# Learned estimates of DFT results (not first-principles results)

Compound	Space group	Case	Theory	Remark	Result
S2 Sb1	C2/m	P$_{\mathrm{S}}$ defect	an ML model of the study of a defect (r2SCAN+rVV10, against HSE06's band edges)	further charges may be stable	defect's formation energy in mid-gap, under the growth that favours it 1.3 eV
Ce3Sc2AlHg2Se11	P-4	-	ML-r2SCAN	without LO-TO splitting	highest zone-center phonon frequency 356 cm⁻¹
Au1 Ga1 Sn2(10$\bar{1}$1) surface	R3m	-	ML-r2SCAN	-	adsorption energy of CO by r2SCAN -0.3 eV
non-crystalline Si$_{0.27}$As$_{0.36}$Sb$_{0.11}$Se$_{0.26}$	-	-	ML-r2SCAN+D3	a learned potential made the glass	formation energy -0.1 eV/atom
Fe9 O33 Pd1 Ru1 Sr11	Pmn2$_1$	-	ML-r2SCAN+U	-	predicted band gap 0.0 eV
Ga1 Si1 Zr1	I4/mmm	-	ML-r2SCAN	-	formation energy -0.6 eV per atom
non-crystalline silicon boron calcium oxynitride (B/(Si+B+Ca) = 0.32, Ca/(Si+B+Ca) = 0.2, N/(N+O) = 0.29)	-	-	ML-r2SCAN with HSE06's shift	a learned potential made the glass; this method failed a lab check	predicted Tauc gap 5.5 eV
Au1 C2 Ta3(01$\bar{1}$2) surface	P$\bar{3}$m1	-	ML-r2SCAN	-	surface energy 1.9 J/m²